Estimates, from a fitted model

Columns: ML-estimated elastic stiffness constant C11 [GPa]; ML-estimated characteristic Debye temperature [K]
N2 O6 Zn1 | 46.9 280
Ca3 O5 Rb2 Sn1 | 108 320
Mn<sub>2.43</sub>Fe<sub>0.47</sub>Ca<sub>0.12</sub>Al<sub>1.98</sub>Si<sub>3</sub>O<sub>4.8</sub>S<sub>7.2</sub> | 104 370
Mg<sub>0.99</sub>Ni<sub>0.01</sub>O<sub>2</sub>H<sub>2</sub> | 160 580
Ba1 F4 Rb2 | 61 230
F3 Rb1 Sr1 | 87 290
In1 Nb1 | 202 300
Pr2 Tl1 | 75 170
Nb<sub>3</sub>Sn<sub>0.95</sub>Zn<sub>0.05</sub> | 243 230
Cd<sub>0.8</sub>Mg<sub>1.2</sub>Sn | 72 250
Br2 Cs1 Rb1 | 33.0 140
Cu1 Hf3 | 194 230
B2 C1 Ce1 Co2 | 322 500
B2 C1 Ru2 Tm1 | 336 380
CaAuAs<sub>0.95</sub>P<sub>0.05</sub> | 150 230
As2 Be1 Si1 | 143 460
Ga1 Mn1 Pt2 | 201 230
Ti<sub>0.25</sub>V<sub>0.75</sub> | 184 340
Sm4PbCl | 84 190
YSiNi2B2 | 283 520
Sm<sub>3.99</sub>W<sub>1.01</sub>Pb<sub>3</sub> | 107 180
Cu<sub>0.87</sub>Au<sub>0.13</sub> | 181 310
Mn<sub>0.1</sub>Cr<sub>0.9</sub>B<sub>2</sub> | 567 910
Cr<sub>0.24</sub>Fe<sub>0.76</sub> | 248 480
Mn<sub>2.8</sub>Ga<sub>0.15</sub>In<sub>0.85</sub> | 126 310
Mo<sub>3</sub>Sb<sub>5.8</sub>Te<sub>1.2</sub> | 178 280
I4/mcm Mo5P3 | 387 460
Mn2 S7 Tb2 | 116 310
In<sub>0.1</sub>Ga<sub>0.9</sub>As | 110 330
Nb3 Sb2 | 188 270
Ca1 F3 Li1 (Pm-3m) | 135 550
Ni6 O22 P4 Si3 | 218 620